Machine-learning estimates, not calculations

## titanium (0001)–Si-terminated cobalt monosilicide (111) (FeSi type) interface
ML-estimated r²SCAN+rVV10 results
remark: this method has passed no lab check, and failed one on pairs that react
work of separation: 4.83 J/m²

## calcium (110) grown on silicon (111)
ML-estimated r²SCAN+rVV10 results
remark: this method failed a lab check: work of separation
work of separation: 2.55 J/m²

## neodymium (0001) grown on potassium chloride (100)
ML-estimated r²SCAN+rVV10 results
remark: this method failed a lab check: work of separation
work of separation: 0.23 J/m²

## lanthanum dihydride (111) grown on iridium (100)
ML-estimated r²SCAN+rVV10 results
work of separation: 3.83 J/m²

## Pm-3m LaPb3(110) on Pbam Ti9Se2(100)
ML-estimated r²SCAN+rVV10 results
work of separation: 2.49 J/m²

## La(001) on CaO(110) (rock salt structure)
ML-estimated r²SCAN+rVV10 results
remark: this method failed a lab check: a work of adhesion's change between two substrates
work of separation: 1.56 J/m²

## platinum silicide (100) grown on barium zirconate (100)
ML-estimated r²SCAN+rVV10 results
remark: this method failed a lab check: work of separation
work of separation: 1.98 J/m²

## Be(0001) on TaC(110) (rock salt structure)
ML-estimated r²SCAN+rVV10 results
remark: this method has passed no lab check, and failed one on pairs that react
work of separation: 3.96 J/m²